At the ML-DFT-LDA level, the (011) surface of CaIrGa [Imma] shows a work function of 2.99 eV.
According to ML-GGA-PBEsol, the (0001) surface of TiMn4Mo3 [R-3m] has a work function of 4.04 eV.
According to ML-r²SCAN, a (10-13)-oriented trigonal YMgGaGe2 surface [No. 156] has a work function of 3.84 eV.
At the ML-r²SCAN level, the (13-1) surface of Sc4Mn2ZnNi2Ir11 [Pm] shows a work function of 4.50 eV.
According to ML-r²SCAN, a (10-10)-oriented hexagonal CaAgSn surface [No. 187] has a work function of 3.45 eV.
At the ML-r²SCAN level, a (011)-oriented triclinic Ta4Rh5Ir surface [No. 2] shows a work function of 4.42 eV.
At the ML-DFT-LDA level, a (100)-oriented tetragonal Nb4Rh3 surface [No. 139] shows a work function of 4.32 eV.
According to ML-r²SCAN, a (001)-oriented tetragonal Ta8Pd surface [No. 139] has a work function of 3.97 eV.
At the ML-r²SCAN level, a (012)-oriented orthorhombic La3Ag3Ga8 surface [No. 71] shows a work function of 3.69 eV.
At the ML-r2SCAN+rVV10 level, a (001)-oriented orthorhombic PaPtSi2 surface [No. 62] shows a work function of 4.29 eV.
At the ML-r²SCAN level, a (013)-oriented orthorhombic Al2Si surface [No. 71] shows a work function of 4.18 eV.
According to ML-r2SCAN+rVV10, the (11-21) surface of Ta13Nb5PtRh2 [P-3m1] has a work function of 4.11 eV.
According to ML-r²SCAN, a (0001)-oriented hexagonal TiNbGaN surface [No. 187] has a work function of 4.57 eV.
At the ML-GGA-PBEsol level, a (114)-oriented tetragonal NH4CuCl3 surface [No. 115] shows a work function of 5.71 eV.
According to ML-r²SCAN, a (110)-oriented cubic Ba2TiBO6 surface [No. 225] has a work function of 5.90 eV.
According to ML-r2SCAN+rVV10, the (20-21) surface of BaSb2 [P6/mmm] has a work function of 3.47 eV.